For cubic Ta0.1V0.9C (Fm-3m): ML-estimated elastic modulus ≈ 439 GPa
Under ambient conditions, cobalt monochloride has an ML-estimated thermal conductivity λ of 8.3 W/(m K).
Si4Au15 features an ML-estimated linear thermal expansion coefficient of 15.9 10⁻⁶/K.
The ML-estimated forbidden gap of EuBe3P3 is 0.72 electron volts.
If I recall correctly, Li3NbS3.9Se0.1 has an ML-estimated thermal conductivity of 0.0259 W/(cm K).
The room-temperature ML-estimated Debye temperature in hexagonal TmMgAl (space group P-62m) is 352 kelvins.
At room temperature the ML-estimated highest phonon frequency of RbSeGeN is approximately 1020 wavenumbers.
BaFe2Ag6As2S11 is described by an ML-estimated energy gap of 0.55 eV.